ML-DFT-r2SCAN predicts that the (-121) Pr10Mg2Te4IrO28 surface (P1, triclinic) (from the bulk band edges) (remark: 4f levels left out) has an IP of 4.44 eV. ML-DFT-HSE06 predicts that the (110) Ba2MnUO6 surface (Fm-3m, cubic) (from the bulk band edges) has an IP of 5.42 eV. ML-DFT-HSE06 predicts that the (111) YBO3 surface (Cm, monoclinic) (from the bulk band edges) has an IP of 7.43 eV. ML-DFT-r2SCAN gives the (112) Cu3MgO4 surface (P42/m, tetragonal) (from the bulk band edges) an IP of 5.29 eV. ML-r2SCAN+U predicts that the (100) surface of MgTa2O6 (P42/mnm) (from the bulk band edges) has an IP of 8.32 eV. ML-DFT-r2SCAN gives the (110) KVF6 surface (P42/mcm, tetragonal) (from the bulk band edges) an IP of 9.75 eV. ML-DFT-HSE06 gives the (114) AlV3O9 surface (I41/amd, tetragonal) (from the bulk band edges) an IP of 9.67 eV. ML-r2SCAN+U gives the (121) surface of Ca2CrTa2O8 (P-1) (from the bulk band edges) an IP of 4.59 eV.